SrTaO2N (Pmn21), O vacancy; ML-DD-RSH-CAM (remark: further charges may be stable); (0/−) CTL above the VBM: 2.83 eV
Rb5AsS4F2 (Amm2, no. 38), F self-interstitial; ML-r2SCAN with HSE06 band edges (remark: further charges may be stable); (0/−) CTL above the VBM: 1.28 eV
InGa2As3 (Cc), Co on In's site; ML-HSE06 (remark: further charges may be stable); (0/−) CTL above the VBM: 0.00 eV
Ag2SnTeSe2 (Cmc21), In on Sn's site; ML-HSE06 (remark: further charges may be stable); (0/−) CTL above the VBM: 0.06 eV